Predictions of a model fitted to DFT for real and hypothetical materials:

We ran ML-r2SCAN+rVV10 with HSE06 band edges on a vacant selenium site in orthorhombic ordered Hg0.25Mg0.75Se [Pmn2_1] (growth conditions most conducive to defect formation) (remark: further charges may be stable) and found that its formation energy (EF = Eg/2) is 2.2 eV.
We ran ML-r2SCAN with HSE06 band edges on promethium incorporated on the gallium sublattice in cubic ordered Ga0.875Al0.125P [F-43m] (growth conditions most conducive to defect formation) (remark: further charges may be stable) and found that its formation energy (EF = Eg/2) is 2.7 eV.